# A fitted model's guesses for materials that may not exist

When the gallium nitride/Pr0.8Ti0.2O1.37N0.15 interface is calculated with ML-r²SCAN with hybrid band edges (remark: a learned potential made the glass; this method failed a lab check; 4f levels left out), the electron barrier height is 1.44 eV. When the gallium nitride/Si0.8Sc0.2O1.38N0.35 interface is calculated with ML-r²SCAN with hybrid band edges (remark: a learned potential made the glass; this method failed a lab check), the electron barrier height is 3.21 eV. We ran ML-r²SCAN with hybrid band edges on the 4H-SiC/Al0.7B0.3O0.91N0.39 interface (remark: a learned potential made the glass; this method failed a lab check) and found that its electron barrier height is 1.29 eV. We ran ML-r²SCAN with hybrid band edges on the gallium nitride/Lu0.7Si0.3O1.65 interface (remark: a learned potential made the glass; this method failed a lab check) and found that its electron barrier height is 2.25 eV. We ran ML-r²SCAN with hybrid band edges on the InGaSb2/HfxZr1−xO2 (x = 0.9) interface (remark: a learned potential made the glass; this method failed a lab check) and found that its electron barrier height is 2.90 eV. When the 4H-SiC/Pr0.8Si0.2O1.37N0.15 interface is calculated with ML-r²SCAN with hybrid band edges (remark: a learned potential made the glass; this method failed a lab check; 4f levels left out), the electron barrier height is 0.61 eV. When the InGaAs2/GeO1.71N0.19 interface is calculated with ML-r²SCAN with hybrid band edges (remark: a learned potential made the glass; this method failed a lab check), the electron barrier height is 1.52 eV. When the germanium/Ta0.7In0.3O2.2 interface is calculated with ML-r²SCAN with hybrid band edges (remark: a learned potential made the glass; this method failed a lab check), the electron barrier height is 1.61 eV. When the gallium nitride/Nd0.7Ga0.3O1.5 interface is calculated with ML-r²SCAN with hybrid band edges (remark: a learned potential made the glass; this method failed a lab check; 4f levels left out), the electron barrier height is 1.31 eV. We ran ML-r²SCAN with hybrid band edges on the silicon/Sr0.6B0.4O0.73N0.31 interface (remark: a learned potential made the glass; this method failed a lab check) and found that its electron barrier height is 1.14 eV. When the 4H-SiC/La0.6Zr0.4O1.24As0.31 interface is calculated with ML-r²SCAN with hybrid band edges (remark: a learned potential made the glass; this method failed a lab check), the electron barrier height is 0.12 eV. When the molybdenum disulfide monolayer/TixSi1−xO2 (x = 0.9) interface is calculated with ML-r²SCAN with hybrid band edges (remark: a learned potential made the glass; this method failed a lab check), the electron barrier height is 0.53 eV.